Surrogate-model predictions

1. ferroelectric orthorhombic HfO2, Fe-O pair (Fe_{i}–O_{Hf}): ML-estimated HSE06 (remark: shallow levels aren't counted) triple acceptor level (-3/-2) above Ev 4.28 eV
2. 4H-SiC, Pt-B pair (Pt_{C}–B_{Si}): surrogate HSE06 (remark: shallow levels aren't counted) double acceptor level (-2/-1) above Ev 3.05 eV
3. Si, Ni-Fe pair (Ni_{i}–Fe_{i}): estimated HSE06 (remark: shallow levels aren't counted) donor level (0/+1) above Ev 0.74 eV
4. GaP, Ta-O pair (Ta_{Ga}–O_{P}): estimated HSE06 (remark: shallow levels aren't counted) donor level (0/+1) above Ev 1.41 eV
5. bixbyite In2O3 (Ia-3), Br on O's site next to Mg on In's site: estimated HSE06 (remark: shallow levels aren't counted) triple donor level (+2/+3) above Ev 0.36 eV
6. monoclinic Ga2O3, vacancy-W pair (V_{Ga}–W_{Ga}): ML-HSE06 (remark: shallow levels aren't counted) double acceptor level (-2/-1) above Ev 3.61 eV
7. α-quartz SiO2 (P3221), Nb on Si's site next to interstitial Be: ML-predicted HSE06 (remark: shallow levels aren't counted) double donor level (+1/+2) above Ev 2.69 eV
8. monoclinic ordered Hf0.5Zr0.5O2 (Pc, No. 7), Ta-Si pair (Ta_{Zr}–Si_{O}), an ordered alloy: ML-estimated HSE06 (remark: shallow levels aren't counted) transition level (+3/+5) above Ev 2.57 eV
9. quartz-type GeO2, Ta-Al pair (Ta_{Ge}–Al_{Ge}): ML-HSE06 (remark: shallow levels aren't counted) donor level (0/+1) above Ev 0.83 eV
10. rhombohedral LaAlO3 (R-3c, No. 167), N-Sc pair (N_{i}–Sc_{La}): ML-estimated HSE06 (remark: shallow levels aren't counted) triple donor level (+2/+3) above Ev 0.87 eV
11. alpha-Al2O3 (R-3c), Si on Al's site next to Te on O's site: estimated HSE06 (remark: shallow levels aren't counted) transition level (-1/+1) above Ev 6.61 eV
12. ZnTe, Cr-vacancy pair (Cr_{i}–V_{Zn}): ML-HSE06 (remark: shallow levels aren't counted) donor level (0/+1) above Ev 0.01 eV